Surrogate-model predictions

ML-estimated HSE06 gives the Si(Zr)-Cu(Zr) associate in monoclinic ordered Hf₀.₅Zr₀.₅O₂ (Pc, #7) (an ordered alloy) a binding energy E_b (Fermi level at the host's own trapped hole's level, positive means attraction) of 0.63 eV.
estimated HSE06 gives interstitial Cl next to interstitial Ni in wurtzite GaN (P63mc) a binding energy E_b (Fermi level at the valence band maximum, positive means attraction) of -0.68 eV.